Neural-network predictions (not simulated directly)

Compound; Functional; Remark; V_t shift [V]
amorphous SiO2/HfO2 interface modified by an oxide layer of 50 at.% Ba and 50 at.% In on a cation basis; ML-r2SCAN; "a learned potential made the glass; this method failed a lab check; the HfO2 is largely crystalline"; -0.909
amorphous SiO2/HfO2 interface modified by an oxide layer of 75 at.% Ac and 25 at.% Nd on a cation basis; ML-r2SCAN; "a learned potential made the glass; this method failed a lab check; the HfO2 is largely crystalline"; -0.595
amorphous SiO2/HfO2 interface modified by an oxide layer of 75 at.% Ge and 25 at.% B on a cation basis; ML-r2SCAN; "a learned potential made the glass; this method failed a lab check; the HfO2 is largely crystalline"; -0.106
(Al,Rb)O_x-inserted amorphous SiO2/HfO2 at a cation dose of 3.6×10¹⁴ cm⁻² (50% Al, 50% Rb); ML-r2SCAN; "a learned potential made the glass; this method failed a lab check; the HfO2 is largely crystalline"; -1.023
amorphous SiO2/HfO2 interface modified by an oxide layer of 50 at.% Mg and 50 at.% Sn on a cation basis; ML-r2SCAN; "a learned potential made the glass; this method failed a lab check; the HfO2 is largely crystalline"; -0.164
amorphous SiO2/HfO2 with an oxide layer of 50% In and 50% Sc, at 10.9×10¹⁴ cations/cm²; ML-r2SCAN; "a learned potential made the glass; this method failed a lab check; the HfO2 is largely crystalline"; -0.121
amorphous SiO2/HfO2 interface modified by an oxide layer of 50 at.% In and 50 at.% Y on a cation basis; ML-r2SCAN; "a learned potential made the glass; this method failed a lab check; the HfO2 is largely crystalline"; -0.263
amorphous SiO2/HfO2 interface modified by an oxide layer of 75 at.% La and 25 at.% Lu on a cation basis; ML-r2SCAN; "a learned potential made the glass; this method failed a lab check; the HfO2 is largely crystalline"; -0.544
amorphous SiO2/HfO2 interface modified by an oxide layer of 75 at.% Ta and 25 at.% P on a cation basis; ML-r2SCAN; "a learned potential made the glass; this method failed a lab check; the HfO2 is largely crystalline"; -0.307
amorphous SiO2/HfO2 interface modified by an oxide layer of 75 at.% Ti and 25 at.% Zr on a cation basis; ML-r2SCAN; "a learned potential made the glass; this method failed a lab check; the HfO2 is largely crystalline"; -0.066
amorphous SiO2/HfO2 interface modified by an oxide layer of 50 at.% In and 50 at.% Te on a cation basis; ML-r2SCAN; "a learned potential made the glass; this method failed a lab check; the HfO2 is largely crystalline"; -0.430
amorphous SiO2/HfO2 interface modified by an oxide layer of 50 at.% Sc and 50 at.% Te on a cation basis; ML-r2SCAN; "a learned potential made the glass; this method failed a lab check; the HfO2 is largely crystalline"; -0.478
amorphous SiO2/HfO2 interface modified by an oxide layer of 50 at.% W and 50 at.% Ti on a cation basis; ML-r2SCAN; "a learned potential made the glass; this method failed a lab check; the HfO2 is largely crystalline"; -0.177
amorphous SiO2/HfO2 interface modified by an oxide layer of 50 at.% Pb and 50 at.% Zr on a cation basis; ML-r2SCAN; "a learned potential made the glass; this method failed a lab check; the HfO2 is largely crystalline"; -0.528
amorphous SiO2/HfO2 interface modified by an oxide layer of 75 at.% W and 25 at.% Dy on a cation basis; ML-r2SCAN; "a learned potential made the glass; this method failed a lab check; the HfO2 is largely crystalline"; -0.201
amorphous SiO2/HfO2 interface modified by an oxide layer of 75 at.% Pm and 25 at.% Nb on a cation basis; ML-r2SCAN; "a learned potential made the glass; this method failed a lab check; the HfO2 is largely crystalline"; -0.404
amorphous SiO2/HfO2 interface modified by an oxide layer of 75 at.% Ac and 25 at.% Ho on a cation basis; ML-r2SCAN; "a learned potential made the glass; this method failed a lab check; the HfO2 is largely crystalline"; -0.538
amorphous SiO2/HfO2 interface modified by an oxide layer of 75 at.% Sr and 25 at.% B on a cation basis; ML-r2SCAN; "a learned potential made the glass; this method failed a lab check; the HfO2 is largely crystalline"; -0.986
amorphous SiO2/HfO2 interface modified by an oxide layer of 75 at.% B and 25 at.% Ta on a cation basis; ML-r2SCAN; "a learned potential made the glass; this method failed a lab check; the HfO2 is largely crystalline"; -0.218
amorphous SiO2/HfO2 with an oxide layer of Rb; ML-r2SCAN; "a learned potential made the glass; this method failed a lab check; the HfO2 is largely crystalline"; -2.192
amorphous SiO2/HfO2 with an oxide layer of 50% Na and 50% Pm; ML-r2SCAN; "a learned potential made the glass; this method failed a lab check; the HfO2 is largely crystalline"; -1.136
amorphous SiO2/HfO2 interface modified by an oxide layer of 75 at.% Al and 25 at.% Li on a cation basis; ML-r2SCAN; "a learned potential made the glass; this method failed a lab check; the HfO2 is largely crystalline"; -0.293
amorphous SiO2/HfO2 interface modified by an oxide layer of 75 at.% Na and 25 at.% Be on a cation basis; ML-r2SCAN; "a learned potential made the glass; this method failed a lab check; the HfO2 is largely crystalline"; -1.317